README: all listed values are machine-learned estimates of what the stated method would give and should not be cited as calculations or measurements. Some random noise has been added.

For the 1NN complex of substitutional Pt on the Ge site with a vacancy on the Si sublattice in SiGe (F-43m), the neutral complex binding energy expected from surrogate HSE06 is about 2.2 eV.
Surrogate HSE06 puts the complex binding energy (sum of the two neutral formation energies minus that of the neutral pair) for the Ni interstitial and Au occupying one Si site side by side in silicon at 1.04 eV.
Surrogate HSE06 puts the interstitial binding energy (relative to the existing neutral cluster and a distant neutral interstitial, positive if bound) for an interstitial Ru atom attached to a cluster of four Te substituted next to a vacancy in germanium at 1.43 eV.
We consider one Pd atom in place of a host Ge atom and a single Ru interstitial in adjacent positions in the Ge lattice, for which the surrogate HSE06 neutral-pair binding energy (positive when the pair is more stable than its separate neutral parts) is 1.6 eV.
